ML estimates.

compound, theory, remark, volumetric mass density [g/cm^3]
glassy boron trioxide, ML-r²SCAN+rVV10, a learned potential made the glass, 2.0
melt-quenched amorphous CoBC (atomic ratio Co:B:C = 84:9:7), ML-r²SCAN, a learned potential made the glass, 8.5
"glassy Te–La–Ti–O (17.1 at.% Te, 13.5 at.% La, 5 at.% Ti and 64.4 at.% O)", ML-r²SCAN+rVV10, a learned potential made the glass, 5.5
amorphous Co67Nb16P17, ML-r²SCAN, a learned potential made the glass, 8.3
"glassy Ti–Si–Al–Nb–O (12.8 at.% Ti, 8.8 at.% Si, 7.1 at.% Al, 5.1 at.% Nb and 66.3 at.% O)", ML-r²SCAN+rVV10, a learned potential made the glass, 3.4
"glassy Si–Y–Bi–Al–O (15.2 at.% Si, 12.2 at.% Y, 5.9 at.% Bi, 3.7 at.% Al and 63 at.% O)", ML-r²SCAN+rVV10, a learned potential made the glass, 4.6
amorphous B51Si49 oxynitride with 35% N, ML-r²SCAN+rVV10, a learned potential made the glass, 2.2
"glassy Si–B–P–O (15.9 at.% Si, 13.1 at.% B, 5.5 at.% P and 65.4 at.% O)", ML-r²SCAN+rVV10, a learned potential made the glass, 2.1